Estimates, from a fitted model

# ML-estimated room-temperature thermal conductivity [W/(m K)]; ML-estimated formation enthalpy [eV per atom]; ML-estimated bulk modulus K [gigapascals]
AgAlSe₀.₆₆S₁.₃₄ | 0.59, -0.86, 65
Mg₂RuO₄ [Pbca, orthorhombic] | 5.8, -2.23, 141
LiSbSeO | 1.8, -1.22, 36.9
K3Gd2Zr2Cu4Br15 | 0.46, -1.55, 19.2
TiCoTe | 6.0, -0.54, 92
Gd₄CSO₇ | 1.8, -3.24, 113
LiY₀.₂₁Lu₀.₇₉F₄ | 3.8, -4.03, 85
ZrN0.7735O0.1365 | 30, -2.03, 221
CuCr0.8Sn1.2S4 | 1.2, -0.62, 74
KYTi₂O₆ | 2.9, -3.35, 162
MgB1.92C0.08 | 74, -0.22, 144
Eu₅In₂Ga₆ | 4.8, -0.60, 45.2
Ca₀.₅₀₄Ba₀.₅₀₄Mg₀.₉₈₄Fe₀.₀₀₅Si₀.₀₀₃C₂O₆ | 2.9, -2.43, 87
BeAg2GeS4 | 0.8, -0.53, 72
YbVSe₃ | 1.5, -1.40, 68
HfTiSb | 16, -0.66, 111